Estimates from a network trained on simulations (not first-principles results):

[ML-DFT (r2SCAN)] Cd3Sb2O6 (P-1), at 300 K: k_L (no isotope scattering) = 1.20 W/m-K
[ML-r²SCAN+rVV10 with HSE06 band edges] Pm3̄m TmIn₃ (100)/R3m Ga₃PO₇ (112̄0) contact (remark: this method failed a lab check; 4f levels left out): n-type SBH = 0.97 eV